A machine-learned model estimated all of the following values to approximate the stated functional; they are not calculations or measurements. Some random noise has been added.

In the surrogate HSE description of a monovacancy with one Mg and two Se substituted in its first shell in Si-I, the total binding energy (fully separated minus clustered, neutral charge states throughout) is 7.77 eV.
For the interface segregation energy (referenced to the dopant inside the semiconductor, negative if the best interface site attracts it) of a single As atom replacing Si at an interface site in the Gd$_{5}$Si$_{3}$/Si(111) stack (remark: an idealized interface), surrogate r²SCAN yields about -1.8 eV.
If surrogate HSE is used for Sn on Si's site next to interstitial H in zinc-blende SiGe (F-43m, an ordered alloy), the resulting E_bind (positive means attraction) for neutral pair from neutral constituents is about 0.0 eV.
The surrogate HSE value of the interstitial-to-cluster binding energy for a single S4V defect in α-Ge after capturing the F interstitial (remark: all defects neutral) is 1.29 eV.
The binding energy for neutral defects (> 0 is attractive) that surrogate HSE assigns to the P_Ge–Nb_Ge complex in diamond-cubic Ge is 1.24 eV.
For a single W interstitial at the junction of Pd and Si(110) (remark: an idealized interface), surrogate r²SCAN gives the segregation energy per dopant atom as -2.3 eV.
For gold at the aluminum position adjacent to interstitial fluorine in zinc blende aluminum arsenide, surrogate HSE gives the binding energy (positive if they attract) (between neutral defects) as 0.48 eV.
According to surrogate HSE, the E_b for neutral defects (energy released on pairing) for the F–Cr complex (F_O–Cr_Sc) in C-type scandium oxide equals 0.6 eV.
The bulk-to-interface transfer energy (dopant energy at the best interface site minus that in the semiconductor) obtained with surrogate r²SCAN for an extra Fe atom between lattice sites at an interface site in the amorphous Al$_{0.5}$Ca$_{0.5}$O$_{0.91}$N$_{0.23}$/Si$_{3}$Ge(001) stack (remark: an idealized interface; a learned potential made the glass) is -0.5 eV.
